Estimated by a model fitted to DFT

{"compound": "gallium nitride", "system": "Y_Ga–Cu_i complex", "method": "ML-hybrid DFT (HSE06)", "remark": "shallow levels aren't counted", "transition level above valence band (+1/-1) [eV]": 3.07}
{"compound": "aluminum nitride", "system": "Hf_Al–Cr_i complex", "method": "estimated hybrid DFT (HSE06)", "binding energy (positive if they attract) (Hf_Al(0) + Cr_i(0) → Hf_Al–Cr_i(0)) [eV]": 1.29}